Rough figures, taken from calculations and perturbed at random.

Note that the approximate r²SCAN+rVV10 with HSE06 band edges electron barrier from the lower sheet into the upper for MgAl2S4 on MoTe2 is 0.65 eV.
Result for vacancy-assisted diffusion of substitutional Cl on O sites in bixbyite scandium(III) oxide (singly positive) (remark: At the lowest form or the saddle a carrier is only weakly bound, and spreads over much of the supercell), approximate r2SCAN level, top of the highest hop in which the guest moves: 2.31 eV.
System: beryllium substituted for germanium or silicon at the interface of Si0.75Ge0.25 grown on Si(110) (2D concentration of 1.19×10¹⁴ atoms per cm²) (remark: the alloy is an ordered stand-in); functional: approximate r2SCAN; segregation energy (from the interior of Si0.75Ge0.25): about 0.09 eV.
For Zn vacancy in wurtzite ZnO (P63mc), the approximate PBE0 transition level above valence band (0/-1) is 1.27 eV.
Question: For Ga substituting for Si on the film side of the interface between Si and amorphous Ti0.50Si0.50 (sample 3, site 1, coordinated by 4 Ti and 3 Si), what is the shift of the electron barrier in approximate r²SCAN (VASP, relaxed, force limit: 0.01)? Answer: about 0.1 eV.
Based on approximate PBE0, the transition level above valence band (0/-2) for a Sc dopant on a Zr site complexed with a Sc dopant on a Zr site in m-zirconium oxide is estimated at about 1.81 eV.
The table lists the approximate HSE06 migration barrier (in all three dimensions) for Na_i diffusion in rhombohedral lithium tantalate (singly positive) as 2.13 eV.
Approximate r2SCAN puts the segregation energy (from the interior of GaN) for antimony substituted for nitrogen at the interface of AlN grown on GaN(0001) (2D concentration of 2.85×10¹⁴ atoms per cm²) at about 0.0 eV.
Evaluating the conduction offset (film less substrate) for Fm-3m TbN(100) on R32 Ga7Te10(01-12) (remark: 4f levels left out) with approximate r²SCAN+rVV10 with HSE06 band edges gives -1.0 eV.
Approximate HSE06 segregation energy (from the interior of Si) for tellurium substituted for germanium or silicon at the interface of Si0.75Ge0.25 grown on Si(110) (2D concentration of 1.19×10¹⁴ atoms per cm²) (remark: the alloy is an ordered stand-in): -0.04 eV.
With approximate HSE06, the migration barrier (in all three dimensions) for Mn migration by the interstitial mechanism in ZnS (F-43m, zinc-blende, charge +2, unpaired electrons: 5) is 1.08 eV.
With approximate HSE06, the binding energy (positive if they attract) (between neutral defects) for Ca on Ga's site next to Fe on Ga's site in β-Ga2O3 (C2/m) is about 0.6 eV.
The approximate r²SCAN+rVV10 data give the unrelaxed work of separation for the Ru(10-10)/monolayer SnSe contact (remark: the sheet didn't stay whole) as about 3.02 J/m².
The binding energy (positive if they attract) (between neutral defects) obtained with approximate HSE06 for a S dopant on an As site complexed with a Te dopant on an As site in ZB gallium(III) arsenide (remark: the host may rearrange around S_As–Te_As(0)) is about 0.36 eV.
Using approximate r²SCAN+rVV10 with HSE06 band edges, we find that the electron barrier from the lower sheet into the upper for a vertical WSeS/PtSe2 heterostructure of monolayers is about 0.19 eV.
